These notes report only estimates from a machine-learned model of what the named methods would give, not calculations or measurements. Some random noise has been added.

For a pair of adjacent defects in SiGe (F-43m) comprising one Cd atom in place of a host Si atom and Mn substituting for Si (remark: all defects neutral), the ML-HSE06 defect-pair binding energy is about 0.6 eV.
With ML-HSE06, the neutral binding energy (referenced to the two isolated neutral defects, positive if pairing is favoured) for one Mo atom in an interstitial position in the first coordination shell of the F_C substitutional defect in diamond is 7.3 eV.
Checked the ML-HSE06 neutral binding energy (referenced to the two isolated neutral defects, positive if pairing is favoured) for interstitial Al next to one Sc atom in place of a host La atom in rhombohedral LaAlO3 and got 3.2 eV.
Estimated neutral-state binding energy for Sn occupying one Ga site and a single Sb vacancy on neighbouring sites in zinc-blende GaSb (ML-HSE06): 1.55 eV.
